| formula | symmetry | system | theory | remark | result |
|---|---|---|---|---|---|
| MnPSi₂ | #122 | - | ML-r2SCAN | without LO-TO splitting | maximum zone-center phonon frequency (no LO-TO splitting) 491 1/cm |
| ScPd2Ga on α-Ga2O3(0001) | - | - | ML-r2SCAN with HSE06 band edges | this method failed a lab check | Schottky barrier Φ_n 0.21 eV |
| Bi₂O₆S | #15 | interstitial carbon | an ML model of the study of a defect (r2SCAN, against HSE06's band edges) | further charges may be stable | defect formation energy for a midgap Fermi level, minimized over the allowed atomic chemical potentials 3.16 eV |
| GaIrV2O8 | Pnnm | - | ML-r2SCAN+U | - | m_h* 3.16 m_e |
| Zn₀.₈₃Hf₀.₁₇O₁.₁₇ glass | - | - | ML-r2SCAN+rVV10 | a learned potential made the glass | density 6.46 g/cm3 |
| amorphous Al45Sr26Hf23Ta6 oxide | - | - | ML-r2SCAN+rVV10 | a learned potential made the glass | formation energy E_f -3.38 eV/atom |
| cubic CdS(100) covered by cubic YPt₃(100) | - | - | ML-r2SCAN+rVV10 | this method failed a lab check | ideal work of separation (W_sep) 2.50 J m-2 |
| Hf₀.₄₄Y₀.₃₇Ge₀.₁₉O₁.₈₁₅ glass | - | - | ML-r2SCAN+rVV10 | a learned potential made the glass | density 7.00 g/cm3 |
| Ti3Mo2Au | P4/mmm | - | ML-r2SCAN | - | predicted electronic band gap 0.00 eV |
| In2Ga4Zn | I4/mmm | - | ML-r2SCAN | - | bulk modulus 57 GPa |
| Hf | P63/mmc | dilute Ta solute | ML-r2SCAN | - | solution energy relative to the elemental solute 0.67 eV |
| Be₄Mg₅Se₄Te₈Zn₃ | #1 | - | ML-r2SCAN+rVV10 | - | electron band mass 0.38 m_e |
| crystalline W₃Fe/amorphous Al₂O₃ stack | - | - | ML-r2SCAN | a learned potential made the glass | work of separation W_sep without relaxation 2.53 J m-2 |
| CaHfN₂ | #96 | (101) facet | ML-r2SCAN | - | surface formation energy 1.45 J m-2 |
| BaSrC2N4 | Pnnm | - | ML-r2SCAN+rVV10 | without LO-TO splitting | maximum zone-center phonon frequency (no LO-TO splitting) 2111 1/cm |
| Re₃Bi/amorphous SiO₂ stack | - | - | ML-r2SCAN | a learned potential made the glass | work of separation W_sep without relaxation 0.04 J m-2 |
| H₁₉C₂₃SN₅ | #148 | (0001) facet | ML-r2SCAN | - | E_vac − E_VBM 4.62 eV |
| H₃₀C₁₆SN₆O | #2 | - | ML-GW (G0W0 from HSE06) | - | predicted electronic band gap 6.06 eV |
| PbZr₀.₂₅Ti₀.₇₅O₃/BiGa₀.₅In₀.₅O₃ heterostructure (substrate: SrTiO₃(001)) | - | - | an ML model of a dielectric-dependent hybrid + spin-orbit coupling | this method failed a lab check | conduction band discontinuity ΔE_c (positive if higher in the second layer) 0.89 eV |
| cubic Ag₂O(110) on top of trigonal CaMg₂Sb₂(101̄1) | - | - | ML-r2SCAN+rVV10 with HSE06 band edges | - | valence band discontinuity ΔE_v (positive if higher in the film) -1.15 eV |
| Ge₃KP | #14 | arsenic substituting for germanium | ML-r2SCAN+rVV10 with HSE06 band edges | further charges may be stable | (+/0) level relative to the valence band maximum 0.87 eV |
| As₂S₃ bilayer (space group No. 2) | - | - | ML-r2SCAN+rVV10 | this method failed a lab check | work of adhesion (W_ad) 0.261 J m-2 |
| Ag₈Co₃Cs₄NiS₈ | #12 | - | ML-r2SCAN+rVV10 | - | predicted electronic band gap 0.32 eV |
| B₀.₄₉Mg₀.₃₉K₀.₁₂O₁.₁₈₅ glass | - | - | ML-r2SCAN+rVV10 | a learned potential made the glass | density 2.41 g/cm3 |